Estimated by a model fitted to DFT

Within surrogate r2SCAN, the W_Ga-V_Ga pair carrying total charge 0 in Ga2O3 (β-phase) is found to have a long-range migration barrier of 2.98 eV.
As on interstitial sites with charge +1 in SnO2 (rutile) was studied in ML-estimated r2SCAN, where its energy barrier for diffusion (excluding formation) equals 0.73 eV.
Within ML-r2SCAN, vacancy-mediated Ag_Ta (V_Ta partner) in rock-salt TaC is found to have a migration barrier of 4.17 eV.
Within ML-estimated r2SCAN, Pd migration by the interstitial mechanism in ZrSiO4 (space group I41/amd) (zircon-type, charge +2) is found to have a long-range migration barrier of 0.74 eV.
Diffusing Ti interstitials, q = 0 in 3C-SiC was studied in ML-r2SCAN, where its kinetic barrier to long-range diffusion equals 2.11 eV.
Interstitial C atoms with charge -2 in GeO2 (rutile) was studied in ML-r2SCAN, where its hopping barrier for long-range diffusion equals 1.75 eV.
O-site C with an adjacent O vacancy, q = +2 in SiO2 (space group P3221) (α-quartz) was studied in ML-predicted r2SCAN, where its activation energy for migration equals 3.72 eV.
Within estimated r2SCAN, the H interstitial in fcc Pt is found to have a hopping barrier for long-range diffusion of 0.63 eV.
Within ML-predicted r2SCAN, Co_int carrying total charge -1 in Si2N2O (orthorhombic) is found to have a migration barrier of 0.49 eV.
Within ML-predicted r2SCAN, In atom at an interstitial site in charge state +3 in LaAlO3 (rhombohedral) is found to have a migration barrier of 1.29 eV.
As migration by the interstitial mechanism in Al2O3 (space group C2/m) (θ-phase, charge +5) was studied in ML-r2SCAN, where its migration barrier equals 2.21 eV.
Within surrogate r2SCAN, the Ta_Y-V_Y pair [-1] in YOF (rhombohedral) is found to have a migration barrier of 3.51 eV.
Mn on In moving with a neighbouring V_In in the -3 charge state in In2O3 (bixbyite) was studied in estimated r2SCAN, where its diffusion barrier equals 2.18 eV.
Migration of interstitial manganese in ZnTe (space group F-43m) (zinc-blende, charge 0) was studied in estimated r2SCAN, where its long-range migration barrier equals 0.45 eV.
K substituting Ti and migrating via a Ti vacancy in TiC (rock-salt) was studied in ML-predicted r2SCAN, where its rate-limiting migration barrier equals 4.74 eV.
Interstitial Si atoms in charge state 0 in HfO2 (space group P21/c) (monoclinic) was studied in surrogate r2SCAN, where its migration barrier equals 2.3 eV.
Titanium hopping via vacancies in Si (space group Fd-3m) (diamond-cubic, on Si's site, paired with a vacancy of Si, charge 0) was studied in estimated r2SCAN, where its kinetic barrier to long-range diffusion equals 1.83 eV.
Copper migration by the interstitial mechanism in Ge (space group Fd-3m) (diamond-cubic, charge 0) was studied in surrogate r2SCAN, where its migration barrier equals 0.1 eV.
Migration of interstitial Y in BN (space group F-43m) (zinc-blende, charge +3) was studied in ML-predicted HSE06, where its migration barrier equals 2.6 eV.
Within ML-r2SCAN, As in interstitial configuration in charge state +1 in ZnSe (space group F-43m) (zinc-blende) is found to have a long-range migration barrier of 0.57 eV.
Within ML-predicted r2SCAN, S_Zr + V_Zr complex in rock-salt ZrN is found to have a rate-limiting migration barrier of 3.24 eV.
La_Mg bound to a nearest-neighbour Mg vacancy, q = -1 in rock-salt MgO was studied in estimated r2SCAN, where its migration barrier equals 3.11 eV.
Within ML-HSE06, Sn_i(+2) in GaP (zinc-blende) is found to have a migration barrier of 1.42 eV.
Within ML-predicted r2SCAN, Se_Co with a neighbouring V_Co in hcp Co is found to have a migration barrier of 0.89 eV.